# Learned estimates of DFT results for known or invented materials (not calculations)

With ML-r²SCAN, we obtain for Nb₂IrZn [Pmmm] a figure of merit ρλ along the optimal transport axis of 7 ×10⁻¹⁶ Ω m². Calculations on Sc12Pd3Rh2 [P321] with ML-r²SCAN yield a figure of merit ρλ along the optimal transport axis of 31 ×10⁻¹⁶ Ω m². With ML-r²SCAN, we obtain for NiPd₄Au [C2/m] a figure of merit ρλ along the optimal transport axis of 9 ×10⁻¹⁶ Ω m². With ML-r²SCAN, we obtain for Y₃Mn₂Mo₆Pt₆ [I4mm] a figure of merit ρλ along the optimal transport axis of 17 ×10⁻¹⁶ Ω m².